Estimates for ideal, clean interfaces

| crystal | method | remark | result |
|---|---|---|---|
| NiSb2(101)/cubic CuI(110) interface | estimated r2SCAN+rVV10 | this method failed a lab check: work of separation | interface separation energy 0.6 J/m2 |
| ScB12(111)/rhombohedral Ga2O3(0001) interface | estimated r2SCAN+rVV10 | this method failed a lab check: work of separation | interface separation energy 2.05 J/m2 |
| Fm-3m MgS(100) on P21/c La2SiO5(100) | estimated r2SCAN+rVV10 | - | interface separation energy 0.96 J/m2 |
| Yb(100)/CaO2(001) interface | estimated r2SCAN+rVV10 | this method failed a lab check: work of separation | interface separation energy 7.51 J/m2 |
| Mo(110)/Ni3Sn4(100) interface | estimated r2SCAN+rVV10 | - | interface separation energy 3.62 J/m2 |
| Ba2OTe(001)/Bi2Se3(0001) interface | estimated r2SCAN+rVV10 | - | interface separation energy 0.37 J/m2 |
| Im-3m Nb(111) on P63/mmc Sm(0001) | estimated r2SCAN+rVV10 | - | interface separation energy 2.98 J/m2 |
| P63/mmc Li3As(0001) on R-3m NaHoS2(0001) | estimated r2SCAN+rVV10 | - | interface separation energy 0.85 J/m2 |
| Fe3Al2Si4(010)/VNi3(001) interface | estimated r2SCAN+rVV10 | - | interface separation energy 4.38 J/m2 |
| V3S(101)/ZnSnAs2(110) interface | estimated r2SCAN+rVV10 | this method failed a lab check: work of separation | interface separation energy 2.32 J/m2 |
| Imm2 Cu2SnTe3(010) on Immm RbO(011) | estimated r2SCAN+rVV10 | this method failed a lab check: work of separation | interface separation energy 0.28 J/m2 |
| film of Al(001) on rock salt-structured TiN(110) | estimated r2SCAN+rVV10 | this method has passed no lab check, and failed one on pairs that react | work of interfacial separation per unit area 2.72 J/m2 |
| R-3m Ti8C5(01-15) on P63/mmc Ti(0001) | estimated r2SCAN+rVV10 | - | interface separation energy 4.34 J/m2 |
| As2Te3(001)/LiI(111) interface | estimated r2SCAN+rVV10 | - | interface separation energy 0.33 J/m2 |
| I4/mmm Pt2Si(101) on Pmmn Cu3Al(021) | estimated r2SCAN+rVV10 | - | interface separation energy 2.75 J/m2 |
| BaMoO3(100)/Li2O(111) interface | estimated r2SCAN+rVV10 | this method failed a lab check: work of separation | interface separation energy 1.47 J/m2 |
| Cu(110)/V(111) interface | estimated r2SCAN+rVV10 | - | interface separation energy 4.37 J/m2 |
| TiB2(10-12)/Nb(110) interface | estimated r2SCAN+rVV10 | - | interface separation energy 5.07 J/m2 |
| ScNi2(111)/FeNi(001) interface | estimated r2SCAN+rVV10 | - | interface separation energy 4.43 J/m2 |
| ZnGa2Te4(100)/CuFeO2(01-12) interface | estimated r2SCAN+rVV10 | - | interface separation energy 0.45 J/m2 |
| Ag3PO4(110)/LaInO3(001) interface | estimated r2SCAN+rVV10 | - | interface separation energy 1.26 J/m2 |
| Ru(10-10)/TaSb2(001) interface | estimated r2SCAN+rVV10 | - | interface separation energy 4.49 J/m2 |
| MoGe2(001)/BaNiF6(11-20) interface | estimated r2SCAN+rVV10 | this method failed a lab check: work of separation | interface separation energy 2.6 J/m2 |
| Hf3Si2(111)/Gd2BiO2(001) interface | estimated r2SCAN+rVV10 | - | interface separation energy 2.65 J/m2 |